# Properties predicted by machine learning for real and hypothetical materials

With ML-r²SCAN+rVV10, we obtain for hexagonal InGaO3 (11-20) with a bcc W (110) overlayer (remark: this method failed a lab check) a W_sep of 2.5 J/m².

With ML-r²SCAN+rVV10, we obtain for orthorhombic MoO3 (100) with an orthorhombic PtSi (101) overlayer (remark: this method failed a lab check) a W_sep of 0.9 J/m².

Calculations on Cmc21 K2S3(110) on Cmc21 Ca3Ti2O7(100) with ML-r²SCAN+rVV10 (remark: this method failed a lab check) yield a W_sep of 0.4 J/m².

Calculations on PbFCl-type NdSF (001) with a cubic SnTe (111) overlayer with ML-r²SCAN+rVV10 (remark: this method failed a lab check) yield a W_sep of 0.3 J/m².

With ML-r²SCAN+rVV10, we obtain for cubic InP (100) with a cubic RuAl (111) overlayer (remark: this method failed a lab check) a W_sep of 3.8 J/m².

Calculations on fcc Ag (111) with a cubic YH2 (111) overlayer, lattice match 2 with ML-r²SCAN+rVV10 (remark: this method failed a lab check) yield a W_sep of 1.6 J/m².

Calculations on α-V3S (110) with a monoclinic MoO2 (10-1) overlayer with ML-r²SCAN+rVV10 (remark: this method failed a lab check) yield a W_sep of 2.8 J/m².

With ML-r²SCAN+rVV10, we obtain for orthorhombic antiperovskite Sr3SiO (100) with a tetragonal MoO2 (001) overlayer (remark: this method failed a lab check) a W_sep of 1.8 J/m².

With ML-r²SCAN+rVV10, we obtain for P6/mmm TiB2(0001) on Fm-3m ErAs(100) (remark: this method failed a lab check) a W_sep of 2.8 J/m².

With ML-r²SCAN+rVV10, we obtain for cubic CaTe (100) with a rhombohedral Ti2O3 (11-20) overlayer (remark: this method failed a lab check) a W_sep of 0.8 J/m².

Calculations on rhombohedral GaF3 (0001) with a hcp Er (0001) overlayer with ML-r²SCAN+rVV10 (remark: this method failed a lab check) yield a W_sep of 4.7 J/m².

With ML-r²SCAN+rVV10, we obtain for tetragonal BaCu2O2 (001) with a rhombohedral BiFeO3 (11-20) overlayer (remark: this method failed a lab check) a W_sep of 1.4 J/m².

With ML-r²SCAN+rVV10, we obtain for zircon-type HfSiO4 (110) with a tetragonal Ta2Ni (211) overlayer (remark: this method failed a lab check) a W_sep of 1.9 J/m².

With ML-r²SCAN+rVV10, we obtain for Fm-3m NaH(100) on R-3m CsICl2(01-12) (remark: this method failed a lab check) a W_sep of 0.1 J/m².

With ML-r²SCAN+rVV10, we obtain for hexagonal Ti2AlC (0001) with a trigonal V6C5 (10-12) overlayer (remark: this method failed a lab check) a W_sep of 4.8 J/m².

With ML-r²SCAN+rVV10, we obtain for cubic SrSe (100) with a cubic ZnS (110) overlayer (remark: this method failed a lab check) a W_sep of 0.4 J/m².